# Estimates from a network trained on simulations for known or invented materials (not simulated directly)

At the ML-DFT-r2SCAN level, Te and Pm on each other's sites in Pm2InTe (space group Fm-3m) (charge: 0) shows a ΔE for site exchange of a nearby atom pair of 4.15 eV. At the ML-DFT-r2SCAN level, the Al_Y + Y_Al antisite pair in monoclinic YAl3N4 (space group Cm, No. 8) (charge: 0) shows a ΔE for site exchange of a nearby atom pair of -1.20 eV. According to ML-DFT-r2SCAN, the Ti_Mo + Mo_Ti antisite pair in tetragonal TiMo5Ga2 (space group P-4m2, No. 115) (charge: 0) has a ΔE for site exchange of a nearby atom pair of 0.07 eV. At the ML-DFT-r2SCAN level, the Ga_Ra + Ra_Ga antisite pair in tetragonal Ra3Ga2O6 (space group I4/mmm, No. 139) (charge: 0) shows a ΔE for site exchange of a nearby atom pair of 3.89 eV. According to ML-DFT-r2SCAN, the Ba_Ta + Ta_Ba antisite pair in tetragonal BaMnTaN3 (space group I4mm, No. 107) (charge: 0) has a ΔE for site exchange of a nearby atom pair of 5.14 eV. At the ML-DFT-r2SCAN level, the Ge_Y + Y_Ge antisite pair in tetragonal Y8AgGe5 (space group I-4, No. 82) (charge: 0) shows a ΔE for site exchange of a nearby atom pair of 4.37 eV. According to ML-DFT-r2SCAN, the N_Te + Te_N antisite pair in orthorhombic Mn5TeN4 (space group Immm, No. 71) (charge: 0) has a ΔE for site exchange of a nearby atom pair of 2.48 eV. At the ML-DFT-r2SCAN level, Ca and Si on each other's sites in Ca5In5Si3Ge2 (space group P3m1) (charge: 0) shows a ΔE for site exchange of a nearby atom pair of 2.20 eV.